Learned estimates of DFT results for real and hypothetical materials:

Hf2AgN (Cmcm) by ML-r²SCAN -> width of hyperbolic range 0.00 eV
In5 Ti4 Zn2 (P$\bar{3}$1m) by ML-r²SCAN -> absorption of a small sphere in water (700 to 1350 nm) 4.7 μm²/μm³
AgAuF4 (I41/a) by ML-r²SCAN -> strongest infrared line 583 cm-1
Pb1 Se4 Sn1 (P2/c) by ML-r²SCAN -> net magnetic moment 0.00 μB per atom